formula & functional & remark & hole barrier height [eV] \\
\hline
cubic CaSe(100) contacted by cubic TiN(100), lattice match 2 & ML-r2SCAN+rVV10 with HSE06 band edges & this method failed a lab check & 2.23 \\
P63/mmc Zr(0001) on R-3c Ga2O3(01-12), fit 2 & ML-r2SCAN+rVV10 with HSE06 band edges & this method failed a lab check & 4.35 \\
perovskite YScO$_{3}$(110) contacted by bcc V(110) & ML-r2SCAN+rVV10 with HSE06 band edges & this method failed a lab check & 4.45 \\
tetragonal K$_{2}$HgO$_{2}$(101) contacted by hexagonal Ti(10$\bar{1}$0), lattice match 3 & ML-r2SCAN+rVV10 with HSE06 band edges & this method failed a lab check & 2.72 \\
Pm-3m HfRu(110) on Pm-3m Ca3SnO(110) & ML-r2SCAN+rVV10 with HSE06 band edges & this method failed a lab check & -0.31 \\
ferroelectric orthorhombic ZrO$_{2}$(110) contacted by hexagonal Ti(10$\bar{1}$1), lattice match 2 & ML-r2SCAN+rVV10 with HSE06 band edges & this method failed a lab check & 4.52 \\
P63/mmc Hf3Al3C5(0001) on Pnma Sb2S3(101) & ML-r2SCAN+rVV10 with HSE06 band edges & this method failed a lab check & 1.12 \\
cubic CaO(100) contacted by orthorhombic PtGe(001) & ML-r2SCAN+rVV10 with HSE06 band edges & this method failed a lab check & 3.13 \\